These calculated values have been blurred a little, so none is exact

approximate DFT-HSE06 predicts that Fe on Ga's site next to Sn on Ga's site in β-Ga2O3 (space group C2/m) has an E_bind for EF = Ev + Eg/2 (isolated defects minus complex) of 0.13 eV.